Mg2Zr2Se3O3 in Fddd was studied in ML-r²SCAN+rVV10, where its pressure coefficient of the band gap dE_g/dP equals -22 meV/GPa.

Ba6Lu18Cu20As3P in Cmcm was studied in ML-r²SCAN, where its imaginary part of the relative permittivity at 633 nm equals 11.8.

Within ML-r²SCAN+rVV10, a cubic ZrMo$_2$(111)/tetragonal ZrSiS(001) junction is found to have a work function difference (ZrMo$_2$ minus ZrSiS) of -0.61 eV.

Within ML-r²SCAN, BaTa in Pm-3m is found to have a V/N of 36.4 Å³ per atom.